These calculated values have been blurred a little, so none is exact

With approximate DFT-r2SCAN, we obtain for interstitial Si (Si_i) diffusion in Al2O3 (C2/m, monoclinic) (θ-phase, charge state 0) a ΔEm ([0 1 0] direction) of 0.54 eV.